Cr3CuGeS7 [P6_3, No. 173]
functional: ML-r²SCAN
high-frequency dielectric constant ε_∞: 10